# A fitted model's guesses for possibly hypothetical materials (not simulated directly)

| crystal | symmetry | theory | Δn (long-wavelength limit) |
|---|---|---|---|
| Rb3Ce2AcSe6 | C2/m | ML-r2SCAN+rVV10 shifted to the HSE06 gap | 0.08 |
| Sr3LaInO6 | R-3c | ML-r2SCAN shifted to the HSE06 gap | 0.06 |